{"compound": "monolayer phosphorene on Fe(110)", "method": "ML-r²SCAN+rVV10", "unrelaxed work of separation [J/m²]": 3.9}
{"compound": "ordered Mg0.5Hg0.5Te", "space_group": "I-42d", "system": "Mg vacancy defect (VMg)", "method": "ML-r²SCAN+rVV10 with HSE06 band edges", "remark": "further charges may be stable", "transition level above valence band (0/-1) [eV]": 0.5}
{"compound": "a-ScSiTaON (21.1 at.% Sc, 12.4 at.% Si, 4.1 at.% Ta, 52.9 at.% O and 9.3 at.% N)", "method": "ML-r2SCAN", "remark": "a learned potential made the glass", "estimated gap with tail states [eV]": 3.4}
{"compound": "1L-SnS2 in contact with Cu (111)", "method": "ML-r²SCAN+rVV10 with HSE06 band edges", "remark": "this method failed a lab check", "electron barrier [eV]": 0.3}
{"compound": "Hf4ScTa2CoC8", "space_group": "Amm2", "system": "(100) surface", "method": "ML-r2SCAN", "work function [eV]": 4.0}
{"compound": "a-Te-Si-Sb (18 at.% Si and 11 at.% Sb, balance Te)", "method": "ML-r2SCAN", "remark": "a learned potential made the glass", "static dielectric constant": 20}
{"compound": "a-S-As-Si-Te (26 at.% As, 9 at.% Si and 8 at.% Te, balance S)", "method": "an ML model of a learned potential", "density [g/cm³]": 2.9}
{"compound": "a-As-Se-Te-Si (27 at.% Se, 19 at.% Te and 17 at.% Si, balance As)", "method": "ML-r²SCAN+D3", "remark": "a learned potential made the glass", "estimated gap without tail states [eV]": 1.5}
{"compound": "amorphous aluminum silicon sodium lanthanum oxide (Si/(Al+Si+Na+La) = 0.31, Na/(Al+Si+Na+La) = 0.23, La/(Al+Si+Na+La) = 0.14)", "method": "ML-r2SCAN", "remark": "a learned potential made the glass", "static dielectric constant": 9}
{"compound": "Si (001) covered by YIr, with Bi segregated at the interface", "method": "ML-r²SCAN with HSE06 band edges", "remark": "this method failed a lab check", "electron barrier [eV]": 0.2}
{"compound": "pentamagnesium digallide (Mg5Ga2)", "space_group": "Pmma", "system": "(001) facet", "method": "ML-r2SCAN", "work function [eV]": 3.7}
{"compound": "ScCu4Zn8", "space_group": "I4/mmm", "system": "(103) surface", "method": "ML-r2SCAN", "surface energy [J/m2]": 1.4}
{"compound": "C12H12ZnI2N2O2", "space_group": "P-1", "method": "ML-r²SCAN+rVV10", "remark": "without LO-TO splitting", "highest zone-center phonon [cm-1]": 3263}
{"compound": "amorphous SiO2/HfO2 stack with an oxide layer whose cations are 50% radium and 50% thorium", "method": "ML-r2SCAN", "remark": "a learned potential made the glass; this method failed a lab check; the HfO2 is largely crystalline", "threshold shift [V]": -0.79}
{"compound": "Pb3O2Br2", "space_group": "Pnma", "system": "v_Br migration, ion charge: 2, path: the easiest", "method": "ML-HSE06 on a learned potential's paths", "migration barrier [eV]": 0.5}
{"compound": "lanthanum (La)", "space_group": "P63/mmc", "system": "(10-11) facet", "method": "ML-RPBE", "adsorption energy of CO by RPBE [eV]": -2.1}
{"compound": "Ir (111) coating on K-terminated KMgF3 (001) (cubic perovskite structure)", "method": "ML-r²SCAN+rVV10 with HSE06 band edges", "electron barrier [eV]": 6.2}
{"compound": "La3ZrCuAg3Bi8 (01-18)", "space_group": "R-3m", "method": "ML-r²SCAN+rVV10", "surface energy [J/m2]": 0.8}
{"compound": "rhodium metal (Rh)", "space_group": "P63/mmc", "system": "isolated Ag impurity", "method": "ML-r2SCAN", "heat of solution from its element [eV]": 1.1}
{"compound": "Pd3Ir/a-Al2O3 stack", "method": "ML-r2SCAN", "remark": "a learned potential made the glass; this method failed a lab check", "effective work function [eV]": 4.9}
{"compound": "Na6MnS4", "space_group": "P-4m2", "method": "ML-r2SCAN", "remark": "without LO-TO splitting", "highest zone-center phonon [cm-1]": 301}
{"compound": "Sc4Sb3 (10-1)", "space_group": "C2/m", "method": "ML-r2SCAN", "work function [eV]": 3.8}
{"compound": "CsGdHgTe3 (151)", "space_group": "Cmcm", "method": "an ML model of the study of adsorption in HSE06 (starting from r²SCAN's structures)", "adsorption energy of CO by HSE06 [eV]": -0.2}
{"compound": "TiIr4Zn3", "space_group": "I4/mmm", "method": "ML-r2SCAN", "shear modulus [GPa]": 105}